Compound, Space group, System, Theory, Remark, Ionisation energy [eV]
Rb2CdGeSe4(301) surface, "I-42m, tetragonal", from the bulk band edges, ML-HSE06 hybrid DFT, -, 4.75
Sr2OsH6, Immm, "(031) surface, from the bulk band edges", ML-HSE06 hybrid DFT, -, 4.63
BaSrY2Cu2S6(100) surface, "C2, monoclinic", from the bulk band edges, ML-r²SCAN+rVV10, -, 4.33
Fe(O2)F3(001) surface, "P2/m, monoclinic", from the bulk band edges, ML-r²SCAN+rVV10, -, 7.95
ScCoF6(110) surface, "Fm-3m, cubic", from the bulk band edges, ML-HSE06 hybrid DFT, -, 11.70
Ba2PAt, R-3m, "(20-25) surface, from the bulk band edges", ML-HSE06 hybrid DFT, -, 3.76
chalcopyrite AgInTe2(110) surface, -, from the bulk band edges, ML-r²SCAN+rVV10, -, 5.18
Li3Mg2NpS6, C2/m, "(001) surface, from the bulk band edges", ML-HSE06 hybrid DFT, -, 5.28
C15H11N3O6(001) surface, "P-1, triclinic", from the bulk band edges, ML-HSE06 hybrid DFT, -, 6.47
C22H16N2O14(110) surface, "P-1, triclinic", from the bulk band edges, ML-HSE06 hybrid DFT, -, 6.99
Cs2PaOBr5(100) surface, "I4mm, tetragonal", from the bulk band edges, ML-HSE06 hybrid DFT, -, 7.16
RuBr4, Pbca, "(010) surface, from the bulk band edges", ML-HSE06 hybrid DFT, -, 7.02
TlSr2ScO5(310) surface, "Ima2, orthorhombic", from the bulk band edges, ML-HSE06 hybrid DFT, -, 5.24
Sb2O3, P21/c, "(001) surface, from the bulk band edges", ML-r²SCAN+rVV10, -, 5.55
Ba3MgGe2(010) surface, "Ibam, orthorhombic", from the bulk band edges, ML-HSE06 hybrid DFT, -, 1.97
WO3(10-11) surface, "P63/m, hexagonal", from the bulk band edges, ML-r2SCAN meta-GGA, -, 9.09
DyY3Sc3NbO13, P21, "(101) surface, from the bulk band edges", ML-r²SCAN+U, 4f levels left out, 6.51
K2ZnCl4(110) surface, "I4/mmm, tetragonal", from the bulk band edges, ML-r²SCAN+U+rVV10, -, 7.41
RhGe3P3(001) surface, "P21, monoclinic", from the bulk band edges, ML-r2SCAN meta-GGA, -, 5.24
Ba2Zn3P2S2, I4/mmm, "(103) surface, from the bulk band edges", ML-HSE06 hybrid DFT, -, 4.05
Ca5AlO6, C2/m, "(201) surface, from the bulk band edges", ML-HSE06 hybrid DFT, -, 3.42
Ni(VO)2(PO4)2(100) surface, "P21/c, monoclinic", from the bulk band edges, ML-r²SCAN+U, -, 7.16
SrGeH6C4O6(001) surface, "P-1, triclinic", from the bulk band edges, ML-HSE06 hybrid DFT, -, 7.19
SrNb2O4(102) surface, "Pbcm, orthorhombic", from the bulk band edges, ML-r2SCAN meta-GGA, -, 3.40
SrNb2O6, C2221, "(110) surface, from the bulk band edges", ML-r2SCAN meta-GGA, -, 6.87
RbIrF6, R-3, "(02-21) surface, from the bulk band edges", ML-r2SCAN meta-GGA, -, 7.16
KLi2In3Se6(100) surface, "P4/nnc, tetragonal", from the bulk band edges, ML-HSE06 hybrid DFT, -, 6.47
BeGa2O4(102) surface, "I-4, tetragonal", from the bulk band edges, ML-r2SCAN meta-GGA, -, 7.92
C9H6N2O2S(100) surface, "P21/c, monoclinic", from the bulk band edges, ML-r2SCAN meta-GGA, -, 5.47
Ge5Fe4S11, Pmn21, "(120) surface, from the bulk band edges", ML-HSE06 hybrid DFT, -, 5.94
RbCeBr3(010) surface, "P-1, triclinic", from the bulk band edges, ML-HSE06 hybrid DFT, -, 3.43
RbBiGeS4(010) surface, "P21/c, monoclinic", from the bulk band edges, ML-r²SCAN+rVV10, -, 6.11